film of cubic PbTe(111) on tetragonal BaTe3(001) by ML-r2SCAN+rVV10 with HSE06 band edges => E_v(PbTe) - E_v(BaTe3) 1.4 eV
monolayer ZrNCl on In(001) by ML-r2SCAN+rVV10 with HSE06 band edges (remark: this method failed a lab check) => electron barrier height 0.2 eV